cubic TiN(100) contact on monoclinic As₂S₃(010) / ML-r²SCAN+rVV10 with HSE06 band edges (remark: this method failed a lab check) / electron Schottky barrier 0.86 eV
NiAs-type RhTe(10-10) contact on orthorhombic YF₃(010) / ML-r²SCAN+rVV10 with HSE06 band edges (remark: this method failed a lab check) / electron Schottky barrier 4.52 eV
Pm-3m ZrRu(100) on C2/c Y2GeO5(10-1) / ML-r²SCAN+rVV10 with HSE06 band edges (remark: this method failed a lab check) / electron Schottky barrier 1.13 eV
cubic HfW₂(100) contact on cubic GaSb(100), lattice match 2 / ML-r²SCAN+rVV10 with HSE06 band edges (remark: this method failed a lab check) / electron Schottky barrier 0.50 eV
hexagonal Ho(10-10) contact on tetragonal ZrO₂(100) / ML-r²SCAN+rVV10 with HSE06 band edges (remark: this method failed a lab check; 4f levels left out) / electron Schottky barrier 0.87 eV
α-Pt₂Si(100) contact on cubic Ca₃SnO(100) / ML-r²SCAN+rVV10 with HSE06 band edges (remark: this method failed a lab check) / electron Schottky barrier 0.77 eV
rhombohedral Ni₃Se₂(10-11) contact on orthorhombic YCuS₂(100), lattice match 2 / ML-r²SCAN+rVV10 with HSE06 band edges (remark: this method failed a lab check) / electron Schottky barrier 1.15 eV
hexagonal Zr₃Al₃C₅(0001) contact on α-B₆O(10-11) / ML-r²SCAN+rVV10 with HSE06 band edges (remark: this method failed a lab check) / electron Schottky barrier 1.34 eV
orthorhombic Nb₂B₃(010) contact on hexagonal BN(0001) / ML-r²SCAN+rVV10 with HSE06 band edges (remark: this method failed a lab check) / electron Schottky barrier 1.75 eV
hexagonal Nb₄AlC₃(0001) contact on SiC(110) [F-43m] / ML-r²SCAN+rVV10 with HSE06 band edges (remark: this method failed a lab check) / electron Schottky barrier 0.46 eV
rutile IrO₂(100) contact on tetragonal LaCuOS(001) / ML-r²SCAN+rVV10 with HSE06 band edges (remark: this method failed a lab check) / electron Schottky barrier 2.26 eV
AlB2-type YSi₂(10-10) contact on rhombohedral AlF₃(01-12) / ML-r²SCAN+rVV10 with HSE06 band edges (remark: this method failed a lab check) / electron Schottky barrier 2.59 eV
cubic RuAl(110) contact on orthorhombic In₄Se₃(010) / ML-r²SCAN+rVV10 with HSE06 band edges (remark: this method failed a lab check) / electron Schottky barrier 0.09 eV
cubic TmAu(110) contact on α-Zn₂SiO₄(21-31) / ML-r²SCAN+rVV10 with HSE06 band edges (remark: this method failed a lab check; 4f levels left out) / electron Schottky barrier 0.69 eV
bcc W(100) contact on hexagonal CdS(11-20) / ML-r²SCAN+rVV10 with HSE06 band edges (remark: this method failed a lab check) / electron Schottky barrier 0.03 eV
CsCl-type NdCd(100) contact on ferroelectric orthorhombic HfO₂(110) / ML-r²SCAN+rVV10 with HSE06 band edges (remark: this method failed a lab check; 4f levels left out) / electron Schottky barrier 1.21 eV
orthorhombic Cu₂GeTe₃(121) contact on scheelite-type HfGeO₄(103) / ML-r²SCAN+rVV10 with HSE06 band edges (remark: this method failed a lab check) / electron Schottky barrier 2.84 eV
Fm-3m Al(111) on Fm-3m ScN(100) / ML-r²SCAN+rVV10 with HSE06 band edges (remark: this method failed a lab check) / electron Schottky barrier -0.06 eV
cubic V₃Sb(111) contact on tetragonal AgInSe₂(101) / ML-r²SCAN+rVV10 with HSE06 band edges (remark: this method failed a lab check) / electron Schottky barrier -0.04 eV
fcc Rh(100) contact on rock-salt MgO(100), lattice match 2 / ML-r²SCAN+rVV10 with HSE06 band edges (remark: this method failed a lab check) / electron Schottky barrier 3.77 eV
orthorhombic ZrSi(010) contact on tetragonal Pb₂ZrTiO₆(100) [perovskite (110)] / ML-r²SCAN+rVV10 with HSE06 band edges (remark: this method failed a lab check) / electron Schottky barrier 0.74 eV
fcc Ni(100) contact on hexagonal PbI₂(0001) [4H polytype] / ML-r²SCAN+rVV10 with HSE06 band edges (remark: this method failed a lab check) / electron Schottky barrier 0.25 eV
orthorhombic LaRh(010) contact on cubic MgTe₂(110) / ML-r²SCAN+rVV10 with HSE06 band edges (remark: this method failed a lab check) / electron Schottky barrier 0.51 eV
trigonal Ta₂C(10-10) contact on rhombohedral RbIO₃(11-20) / ML-r²SCAN+rVV10 with HSE06 band edges (remark: this method failed a lab check) / electron Schottky barrier 1.44 eV